Estimated by a model fitted to DFT

a monoclinic As2Se3(010)/cubic BaF2(110) stack was studied in surrogate r²SCAN+rVV10, where its W_sep equals 0.35 J/m².
Within surrogate r²SCAN+rVV10, CuPd(110) on Li2O(110) (antifluorite structure) (remark: this method failed a lab check: a work of adhesion's change between two substrates) is found to have a W_sep of 1.37 J/m².